formula	method	remark	work of separation with slabs frozen at the interface geometry [J/m2]
Ru3Ni/a-ZrO2 stack	ML-r2SCAN	a learned potential made the glass	2.1
Mo3Ga/a-ZrO2 stack, with 2 interfacial O atoms per nm²	ML-r2SCAN	a learned potential made the glass	2.6
crystalline NbZr/a-Al2O3 stack	ML-r2SCAN	a learned potential made the glass	3.7
crystalline TaWN2/a-SiO2 stack	ML-r2SCAN	a learned potential made the glass	0.6
crystalline V3CaN4/a-ZrO2 stack	ML-r2SCAN	a learned potential made the glass	2.0
Mg3Re/a-Al2O3 stack	ML-r2SCAN	a learned potential made the glass	1.7
crystalline HfNbN2/a-Al2O3 stack, with 2 interfacial O atoms per nm²	ML-r2SCAN	a learned potential made the glass	3.6
crystalline Hf3ScN4/a-ZrO2 stack	ML-r2SCAN	a learned potential made the glass	2.9
largely disordered Y3Mg/a-Al2O3 stack	ML-r2SCAN	a learned potential made the glass	4.1
GaLa/a-Al2O3 stack	ML-r2SCAN	a learned potential made the glass	2.5
crystalline Tc3Mo/a-HfSiO4 stack, with 7 interfacial O atoms per nm²	ML-r2SCAN	a learned potential made the glass	1.3
crystalline Tl/a-HfO2 stack	ML-r2SCAN	a learned potential made the glass	0.3
Mo3Ta/a-HfO2 stack, with 4.5 interfacial O atoms per nm²	ML-r2SCAN	a learned potential made the glass	3.2
largely disordered Hf3Cu/a-Al2O3 stack, with 4.5 interfacial O atoms per nm²	ML-r2SCAN	a learned potential made the glass	3.3
crystalline Ti3RuC4 on amorphous HfO2 with 4.5 O/nm² between them	ML-r2SCAN	a learned potential made the glass	3.5
SrPt on amorphous Al2O3	ML-r2SCAN	a learned potential made the glass	1.7
V3Pt/a-ZrO2 stack	ML-r2SCAN	a learned potential made the glass	3.4
Mg3Nb/a-HfO2 stack, with 2 interfacial O atoms per nm²	ML-r2SCAN	a learned potential made the glass	2.6
crystalline MoAlC2 on amorphous Al2O3 with 4.5 O/nm² between them	ML-r2SCAN	a learned potential made the glass	2.4
Ag3Mo on amorphous ZrO2	ML-r2SCAN	a learned potential made the glass	0.7
MoTl/a-SiO2 stack	ML-r2SCAN	a learned potential made the glass	0.1
Cu3Tl/a-HfO2 stack	ML-r2SCAN	a learned potential made the glass	0.5
AlCu/a-HfO2 stack, with 4.5 interfacial O atoms per nm²	ML-r2SCAN	a learned potential made the glass	3.5
HfTi/a-HfO2 stack, with 2 interfacial O atoms per nm²	ML-r2SCAN	a learned potential made the glass	4.0